ML-r2SCAN with HSE06 band edges gives TiP on Si(001), with segregated Sn (remark: this method failed a lab check) an electron barrier of 0.39 eV.

ML-r2SCAN predicts that a neutral oxygen vacancy (V_O) in orthorhombic Ir₂Li₆O₉ [Pmmn, #59] (oxygen chemical potential at its upper limit) has a formation energy of 1.75 eV.